Sc2Al2NiAu5 [P-42m], (110) surface by ML-DFT (r2SCAN) → electron work function 4.29 eV
amorphous Ge10Sb10Se80 by ML-r2SCAN+rVV10 (remark: a learned potential made the glass) → Young modulus 14.2 GPa
CaYNb2Si3O13 [P-1] by ML-DFT (r2SCAN) (remark: without LO-TO splitting) → top zone-centre optical mode 1035 1/cm
GaRu2Au2DyGe2 [No. 31] by ML-DFT (r2SCAN) → elastic shear modulus 48.4 GPa
Ti2PdO6 [Pbcn] by ML-DFT (r2SCAN) → incompressibility 215 GPa
Ga4Sr3O9 [No. 2] by ML-DFT (r2SCAN) → effective mass of holes 12.4 m₀
Fm-3m Ag(110) on a Fm-3m TiN(100) substrate, fit 2 by ML-r2SCAN+rVV10 (remark: this method failed a lab check) → ideal work of separation (W_sep) 1.29 J/m^2
AgSrSF [No. 129] by ML-DFT (r2SCAN) (remark: without LO-TO splitting) → top zone-centre optical mode 321 1/cm